Values estimated by a neural network for materials that may not exist:

ML-r2SCAN+rVV10 predicts that Pm-3m CuAu3(111) on Pmmn Ag3Sn(100) (remark: this method failed a lab check) has a work of separation of 2.2 J/m².
ML-r²SCAN gives Sc$_{3}$Hf$_{2}$Ga$_{3}$ intermetallic [P6$_{3}$/mcm] an energy of formation of -0.5 eV/atom.
ML-r2SCAN+rVV10 gives a stack of two PdS monolayers (remark: this method failed a lab check) a work of separation of 0.50 J/m².
ML-r²SCAN predicts that LiHf2N3 [Immm] has a bulk modulus of 204 GPa.